Estimated by a model fitted to DFT

{"compound": "P6_3mc CdBr2(0001)/Pnma SrGd2O4(001) interface", "method": "ML-r2SCAN+rVV10", "separation work [J m⁻²]": 0.26}
{"compound": "R-3c FeBO3(10-14)/Cmcm Al2TiO5(010) interface", "method": "ML-r2SCAN+rVV10", "separation work [J m⁻²]": 0.81}
{"compound": "TiN(001) coating on S-terminated 211 MAX-structured Ti2SC(0001)", "method": "ML-r2SCAN+rVV10", "remark": "this method has passed no lab check, and failed one on pairs that react", "ideal work of separation (W_sep) [J m⁻²]": 1.58}
{"compound": "Pm-3m K3OI(110)/F-43m BeSe(100) interface", "method": "ML-r2SCAN+rVV10", "separation work [J m⁻²]": 0.42}
{"compound": "Fm-3m LaS(100)/R-3m CaCN2(01-12) interface", "method": "ML-r2SCAN+rVV10", "remark": "this method failed a lab check: work of separation", "separation work [J m⁻²]": 0.72}
{"compound": "V(110) coating on Ti-terminated Mn5Si3-structured Ti5Si3(10−11)", "method": "ML-r2SCAN+rVV10", "remark": "this method has passed no lab check, and failed one on pairs that react", "ideal work of separation (W_sep) [J m⁻²]": 4.17}
{"compound": "I4_1/amd Sn(100)/Fm-3m SrF2(110) interface", "method": "ML-r2SCAN+rVV10", "remark": "this method failed a lab check: work of separation", "separation work [J m⁻²]": 0.28}
{"compound": "P6/mmm HfB2(11-20)/Fm-3m KF(100) interface", "method": "ML-r2SCAN+rVV10", "remark": "this method failed a lab check: work of separation", "separation work [J m⁻²]": 0.89}